These calculated values have been blurred a little, so none is exact

We ran approximate r2SCAN on Na migration by the interstitial mechanism in ZnTe (F-43m) (zinc-blende, charge +1) and found that its migration barrier for 3D diffusion is 1.05 eV.
We ran approximate r2SCAN on migration of the silicon interstitial in YOF (yttrium oxyfluoride) (R-3m) (rhombohedral, net charge 0) (remark: In r2SCAN a form with the displaced host atom further from the guest, or the host further rearranged, lies up to 0.4 eV below the lowest compact form; In r2SCAN the search met a form with two or more host atoms on other elements' sites, 1.7 eV under the path's top) and found that its migration energy in the (0 0 1) plane is 1.24 eV.
When migration of the potassium interstitial in HfO2 (hafnium oxide) (P21/c) (monoclinic, singly positive) is calculated with approximate r2SCAN, the migration energy barrier along the [0 1 0] direction is 2.41 eV.
When diffusion of zinc-site copper via zinc vacancies in ZnSe (zinc selenide) (triply negative) is calculated with approximate HSE06 (remark: The guest and the vacancy have formal charges of one sign, so they may repel, and be kept together only by the definition), the migration barrier for 3D diffusion is 1.33 eV.